Surrogate-model predictions

Compound & Functional & Remark & Ideal work of separation (W$_{sep}$) [J/m2] \\
\hline
PtTe$_{2}$(0001) [P$\bar{3}$m1]/CaAgAs(0001) [P$\bar{6}$2m] & ML-predicted r²SCAN+rVV10 & this method failed a lab check: work of separation & 0.7 \\
Fm-3m ScSe(100) on P-6m2 TaN(10-11) & ML-predicted r²SCAN+rVV10 & - & 2.57 \\
Ni$_{3}$Si(111) [Pm$\bar{3}$m]/Li$_{3}$As(0001) [P6$_{3}$/mmc] & ML-predicted r²SCAN+rVV10 & this method failed a lab check: work of separation & 1.31 \\
NbTe$_{2}$(20$\bar{1}$) [C2/m]/K$_{2}$Te(111) [Fm$\bar{3}$m] & ML-predicted r²SCAN+rVV10 & this method failed a lab check: work of separation & 0.29 \\
V$_{3}$Sb(110) [Pm$\bar{3}$n]/TaS$_{3}$(10$\bar{1}$) [P2$_{1}$/m] & ML-predicted r²SCAN+rVV10 & - & 3.68 \\
TaN(10$\bar{1}$1) [P$\bar{6}$m2]/BaBr$_{2}$(101) [Pnma] & ML-predicted r²SCAN+rVV10 & this method failed a lab check: work of separation & 0.9 \\
P63/mmc Be(0001) on I4/mcm Pt3Ge(112) & ML-predicted r²SCAN+rVV10 & - & 3.66 \\
P-43m Cu3TaTe4(100) on I4/mmm Ba2SnO4(001) & ML-predicted r²SCAN+rVV10 & - & 0.76 \\
Fm-3m Au(111) on Pnma Ni2Ge(100) & ML-predicted r²SCAN+rVV10 & - & 2.23 \\
TaS$_{2}$(0001) [P6$_{3}$/mmc]/WSe$_{2}$(0001) [P6$_{3}$/mmc] & ML-predicted r²SCAN+rVV10 & this method failed a lab check: work of separation & 0.43 \\
R-3m SrNiF6(11-20) on Fm-3m Mg2Si(111) & ML-predicted r²SCAN+rVV10 & - & 4 \\
Pd$_{5}$B$_{2}$(100) [C2/c]/PrPt$_{2}$(110) [Fd$\bar{3}$m] & ML-predicted r²SCAN+rVV10 & - & 3.12 \\
FeP$_{2}$(001) [Pnnm]/Sr$_{2}$Sn(100) [Pnma] & ML-predicted r²SCAN+rVV10 & - & 1.76 \\
NbRh$_{3}$(100) [Pm$\bar{3}$m]/BaCu$_{2}$O$_{2}$(001) [I4$_{1}$/amd] & ML-predicted r²SCAN+rVV10 & this method failed a lab check: work of separation & 2.66 \\
C2 Ni5Ge3(100) on Pm-3m LaMg(110) & ML-predicted r²SCAN+rVV10 & - & 3.09 \\
Ca(110) [Fm$\bar{3}$m]/Ti$_{8}$Se$_{3}$(001) [C2/m] & ML-predicted r²SCAN+rVV10 & - & 1.68 \\
AlInAs$_{2}$(112) [P$\bar{4}$m2] [zincblende (110)]/RuAs$_{2}$(010) [Pnnm] & ML-predicted r²SCAN+rVV10 & - & 0.93 \\
PtS(100) [P4$_{2}$/mmc]/HfS$_{2}$(0001) [P$\bar{3}$m1] & ML-predicted r²SCAN+rVV10 & - & 0.88 \\
In(101) [I4/mmm]/CaZn$_{2}$P$_{2}$(0001) [P$\bar{3}$m1] & ML-predicted r²SCAN+rVV10 & this method failed a lab check: work of separation & 0.8 \\
P63/mmc Ta2GaC(0001) on Pm-3m Sr3BiN(110) & ML-predicted r²SCAN+rVV10 & this method failed a lab check: work of separation & 1.32 \\
Ru(10$\bar{1}$1) [P6$_{3}$/mmc]/HfSi(210) [Pnma] & ML-predicted r²SCAN+rVV10 & - & 5.09 \\
MgS(100) [Fm$\bar{3}$m]/CdAs$_{2}$O$_{6}$(10$\bar{1}$0) [P$\bar{3}$1m] & ML-predicted r²SCAN+rVV10 & - & 0.77 \\
LaInO$_{3}$(100) [Pnma]/NbFeSb(110) [F$\bar{4}$3m] & ML-predicted r²SCAN+rVV10 & - & 2.34 \\
ScB$_{12}$(111) [Fm$\bar{3}$m]/Cu$_{3}$Al(100) [Pmmn] & ML-predicted r²SCAN+rVV10 & - & 4.08 \\